Approximate values from a learned model (not simulated directly)

Li2CoSi3 (P63/mmc) by ML-r²SCAN -> K/G 1.38
Ru3Zn3GeSi2 (P-62m, no. 189) by ML-r²SCAN (remark: probably metallic, and in good metals electrons carry most of the heat) -> minimum lattice thermal conductivity 1.17 W m-1 K-1